Estimated by a model fitted to DFT

We ran ML-estimated r²SCAN+rVV10 on Li2CN2(101) covered by Ta2N(11-2-1) (remark: this method failed a lab check: work of separation) and found that its interfacial work of separation is 0.84 J/m^2. When BaS(100) covered by orthorhombic SrZrO3(010) is calculated with ML-estimated r²SCAN+rVV10, the interfacial work of separation is 0.72 J/m^2. We ran ML-estimated r²SCAN+rVV10 on Si2CN4(100) covered by TaRu(101) (remark: this method failed a lab check: work of separation) and found that its interfacial work of separation is 2.59 J/m^2. We ran ML-estimated r²SCAN+rVV10 on hexagonal CdS(0001)B covered by V(110) (remark: this method failed a lab check: work of separation) and found that its interfacial work of separation is 3.14 J/m^2. We ran ML-estimated r²SCAN+rVV10 on Cmc21 WP2(010) on Ccce AuSn4(010) and found that its interfacial work of separation is 0.86 J/m^2. When ThN(100) covered by ZrNi3(10-10) is calculated with ML-estimated r²SCAN+rVV10, the interfacial work of separation is 2.98 J/m^2. When Y2Ge2O7(001) covered by KBr(100) is calculated with ML-estimated r²SCAN+rVV10, the interfacial work of separation is 0.61 J/m^2. When SrZn2P2(0001) covered by AlB2-type YSi2(11-20) is calculated with ML-estimated r²SCAN+rVV10 (remark: this method failed a lab check: work of separation), the interfacial work of separation is 1.45 J/m^2. When TaTe4(100) covered by TaN(11-20) [P-62m] is calculated with ML-estimated r²SCAN+rVV10, the interfacial work of separation is 0.44 J/m^2. When TmTl(110) covered by Tc(10-11) is calculated with ML-estimated r²SCAN+rVV10, the interfacial work of separation is 3.34 J/m^2. We ran ML-estimated r²SCAN+rVV10 on Pm-3m TmAu(111) on Fd-3m ZnGa2O4(100) (remark: this method failed a lab check: work of separation) and found that its interfacial work of separation is 3.51 J/m^2. When NdS2(010) covered by TiIr3(100) is calculated with ML-estimated r²SCAN+rVV10 (remark: this method failed a lab check: work of separation), the interfacial work of separation is 2.48 J/m^2. We ran ML-estimated r²SCAN+rVV10 on Ti2N(110) covered by TbTe(100) and found that its interfacial work of separation is 2.03 J/m^2. We ran ML-estimated r²SCAN+rVV10 on LaSn3(110) covered by In(001) and found that its interfacial work of separation is 1.22 J/m^2. We ran ML-estimated r²SCAN+rVV10 on LiI(111) covered by Os(10-10) (remark: this method failed a lab check: work of separation) and found that its interfacial work of separation is 0.83 J/m^2. We ran ML-estimated r²SCAN+rVV10 on PrOCl(001) covered by VNi3(001) (remark: this method failed a lab check: work of separation) and found that its interfacial work of separation is 0.82 J/m^2. When CaGe2O5(010) covered by LiBr(100) is calculated with ML-estimated r²SCAN+rVV10, the interfacial work of separation is 0.53 J/m^2. When I41/amd Sn(110) on Pnnm OsSb2(010) is calculated with ML-estimated r²SCAN+rVV10 (remark: this method failed a lab check: work of separation), the interfacial work of separation is 1.53 J/m^2. We ran ML-estimated r²SCAN+rVV10 on KDyS2(10-14) covered by FeRh(100) (remark: this method failed a lab check: work of separation) and found that its interfacial work of separation is 1.82 J/m^2. We ran ML-estimated r²SCAN+rVV10 on I4/m Ti4O5(100) on I4/mmm SnF4(001) (remark: this method failed a lab check: work of separation) and found that its interfacial work of separation is 2.91 J/m^2. When ScS(100) covered by Pd5B2(100) is calculated with ML-estimated r²SCAN+rVV10, the interfacial work of separation is 2.38 J/m^2. When Li(110) covered by ThN(100) is calculated with ML-estimated r²SCAN+rVV10, the interfacial work of separation is 1.3 J/m^2. When NiSi(011) covered by YPd3(100) is calculated with ML-estimated r²SCAN+rVV10, the interfacial work of separation is 3.63 J/m^2. We ran ML-estimated r²SCAN+rVV10 on Y2BiO2(103) covered by Sb2Te(0001) and found that its interfacial work of separation is 0.59 J/m^2. When Pm-3m TiTc(111) on Pmmn Cu3Al(100) is calculated with ML-estimated r²SCAN+rVV10, the interfacial work of separation is 3.52 J/m^2. We ran ML-estimated r²SCAN+rVV10 on Hf2Te(001) covered by TiIr3(100) and found that its interfacial work of separation is 2.81 J/m^2. When Nb3Se4(10-10) covered by NiSi(001) is calculated with ML-estimated r²SCAN+rVV10, the interfacial work of separation is 1.89 J/m^2. We ran ML-estimated r²SCAN+rVV10 on cubic GeTe(100) covered by LaRh(010) (remark: this method failed a lab check: work of separation) and found that its interfacial work of separation is 1.82 J/m^2. We ran ML-estimated r²SCAN+rVV10 on I-42d CdSnAs2(100) on P63/mmc YCuO2(11-22) and found that its interfacial work of separation is 0.89 J/m^2. We ran ML-estimated r²SCAN+rVV10 on SnF3(100) covered by TaNi2(112) (remark: this method failed a lab check: work of separation) and found that its interfacial work of separation is 2.81 J/m^2. We ran ML-estimated r²SCAN+rVV10 on tetragonal HfO2(001) covered by MgTe2O5(001) and found that its interfacial work of separation is 0.49 J/m^2. When Cr5B3(112) covered by TiB(101) is calculated with ML-estimated r²SCAN+rVV10, the interfacial work of separation is 6 J/m^2.